According to ML-HSE06+SOC, Al0.8125Ga0.1875As0.5P0.5/In0.125Al0.3125Ga0.5625As0.875Sb0.125 on a (001) InP substrate (remark: this method failed a lab check) has an electron barrier from the first layer into the second of 0.0 eV.
According to ML-r2SCAN, MoPt2Si3 on AlN(000-1) has an interface energy of 1.7 J/m².
According to ML-HSE06, monoclinic Cu1 O4 Sc1 Ti1(131) (space group C2/m) (from the bulk band edges) has an ionization energy of 5.8 eV.
According to ML-r2SCAN with hybrid band edges, a-Hf0.8Y0.2O1.9 in contact with GaN (remark: a learned potential made the glass; this method failed a lab check) has an electron barrier of 1.8 eV.
According to ML-HSE06, tetragonal Al3 As5 Cu1 Ge3 K3 Te2 (space group P-4m2) has an electronic permittivity of 9.
According to ML-r2SCAN+rVV10, BiS2Br4 (space group P-1) has a hole mass of 4 m_e.
According to ML-HSE06+SOC, In0.1875Al0.0625Ga0.75As/AlGaAs (Al fraction 0.4375) on a (001) GaAs substrate (remark: this method failed a lab check) has a hole barrier from the first layer into the second of 0.3 eV.
According to ML-r2SCAN, orthorhombic Cs1 K2 Rb6 Te12 V3 (space group Pnma) (at 300 K) has an isotopically pure lattice thermal conductivity of 0.24 W/(m K).
At the ML-HSE06+SOC level, Zn0.5Mg0.5S0.5Se0.25Te0.25/SiGe (Ge fraction 0.25) on a (001) Si substrate (remark: this method failed a lab check) shows an electron barrier from the first layer into the second of -0.3 eV.
At the ML-r2SCAN level, a neutral nitrogen vacancy (VN) in hexagonal Cr1 N3 Ni3 (space group P6_3/m) (N-rich) shows a formation energy of 0.9 eV.
At the ML-r2SCAN level, non-crystalline SiAlScOxNy (Si:Al:Sc = 49:42:9, O:N = 93:7) (remark: a learned potential made the glass) shows a formation energy of -2.9 eV/atom.
According to ML-r2SCAN, a neutral magnesium vacancy (VMg) in cubic Co1 Mg1 (space group Pm-3m) (Mg-rich) has a formation energy of 1.5 eV.